Approximate values: calculated results with some random noise added.

Question: For Sn for Si in plane 1 (site 2, with 2 Ti and 2 Si as neighbours) at a contact of amorphous Ti0.50Si0.50 on Si, sample 10, what is the shift of the electron barrier in approximate r2SCAN (VASP, unrelaxed, k points: 2, spin orbit: False)? Answer: about 0.06 eV.
Applied to Be in place of Ga or In at the interface of In0.25Ga0.75N on GaN(0001) (2.85×10¹⁴ per cm²), approximate HSE06 gives the segregation energy (from the interior of In0.25Ga0.75N) as about 0.1 eV.
Approximate HSE06 puts the binding energy (positive if they attract) (between neutral defects) for a pair made of a phosphorus substitutional on silicon and a beryllium substitutional on silicon (P_Si–Be_Si) in 4H-SiC (P63mc) at about 2.87 eV.
Note on a substitutional Bi impurity (Ge or Si site) at the Si0.5Ge0.5-on-Si(110) interface (sheet concentration of 1.19×10¹⁴ atoms/cm²) (remark: the alloy is an ordered stand-in): energy relative to the main interface site (in place of Si, in the third atomic layer of Si) with approximate r²SCAN is about 0.00 eV.
For a pair made of a fluorine substitutional on nitrogen and a carbon substitutional on gallium (F_N–C_Ga) in wurtzite GaN, the binding energy (positive if they attract) (C_Ga(+1) + F_N(0) + e⁻ → C_Ga–F_N(0)) expected from approximate HSE06 is 2.00 eV.
Applied to C on Si's site next to C on Si's site in diamond cubic Si (Fd-3m), approximate HSE06 gives the binding energy (positive if they attract) (between neutral defects) as about -1.7 eV.
We consider B substituting for Si in plane 3 (site 1, 4 Si neighbors) at the a-Ti0.50Si0.50/Si interface, sample 26, for which the approximate r2SCAN (Ansatz, unrelaxed) segregation energy from the bulk is -0.93 eV.
With approximate r2SCAN (VASP, relaxed), the shift of the electron barrier for Al for Si in the film (site 12, with 8 Ti and 1 Si as neighbours) at a contact of amorphous Ti0.62Si0.38 on Si, sample 1 is -0.04 eV.
In this work, the valence offset (film less substrate) for trigonal Si3N4(10-10) on a SrTiO3(110) substrate at the approximate r2SCAN+rVV10 with HSE06 band edges level is about 2.2 eV.
If approximate r2SCAN+rVV10 with HSE06 band edges is used for V2O5(001) on a MgGeAs2(100) substrate, the resulting conduction offset (film less substrate) is -1.04 eV.
At the approximate HSE06 (Ansatz, unrelaxed, k points: 2) level, the segregation energy from the bulk for the Ga-doped a-Ti0.50Si0.50/Si contact (wide-cell sample 3, dopant on Si site 3 in plane 5, with 4 Si neighbors) is about -1.07 eV.
At the approximate r²SCAN level, the migration barrier (in all three dimensions) for P migration by the interstitial mechanism in ZnS (F-43m, zinc-blende, charge -1) is about 0.99 eV.
The approximate r²SCAN result for the energy relative to the main interface site (in place of Si, in the seventh atomic layer of Si) of Pb in place of Si at the interface of GaP on Si(001) (1.69×10¹⁴ per cm²) is about 0.1 eV.
